Machine-learning estimates, not calculations

Zr₂InN (0001)/Al (100); surrogate r2SCAN+rVV10; separation work: 3.8 J/m^2
R-3m Pt3Te4(0001) on P-3m1 HfTe2(0001); surrogate r2SCAN+rVV10; separation work: 0.42 J/m^2
Pm-3m NbRh3(100) on Cmc21 Bi2GeO5(100); surrogate r2SCAN+rVV10 (remark: this method failed a lab check: work of separation); separation work: 3.01 J/m^2
Pm-3m TmIn3(110) on I-42d CuGaSe2(110); surrogate r2SCAN+rVV10 (remark: this method failed a lab check: work of separation); separation work: 1.25 J/m^2
CaO (100)/KNdTe₂ (10-11); surrogate r2SCAN+rVV10; separation work: 0.31 J/m^2
RuO₂ (100)/NaRhO₂ (10-14); surrogate r2SCAN+rVV10 (remark: this method failed a lab check: work of separation); separation work: 1.44 J/m^2
Fm-3m HfC(100) on I4/mcm V5Si3(100); surrogate r2SCAN+rVV10; separation work: 4.88 J/m^2
HfN (100)/KBr (100); surrogate r2SCAN+rVV10 (remark: this method failed a lab check: work of separation); separation work: 0.48 J/m^2
Pm-3m LuMg(100) on P63mc CdSe(10-10); surrogate r2SCAN+rVV10 (remark: this method failed a lab check: work of separation); separation work: 2.25 J/m^2
Ti₂N (110)/KYS₂ (0001); surrogate r2SCAN+rVV10 (remark: this method failed a lab check: work of separation); separation work: 1.05 J/m^2
Pm-3m Ni3Si(110) on Pnnm Zr2Se(110); surrogate r2SCAN+rVV10; separation work: 4.14 J/m^2
I4/mmm VNi3(101) on Pm-3m LaCd(110); surrogate r2SCAN+rVV10; separation work: 3.52 J/m^2
Al (111)/HfSiS (001); surrogate r2SCAN+rVV10; separation work: 0.6 J/m^2
I4/mmm Sr3Ti2O7(001) on Fd-3m Si(110); surrogate r2SCAN+rVV10; separation work: 1.26 J/m^2
CuAu(101) on NbN(110) (rock salt structure); surrogate r2SCAN+rVV10 (remark: this method has passed no lab check, and failed one on pairs that react); ideal work of separation (W_sep): 2.8 J/m^2
YAg (110)/CuInSe₂ (110); surrogate r2SCAN+rVV10 (remark: this method failed a lab check: work of separation); separation work: 1.81 J/m^2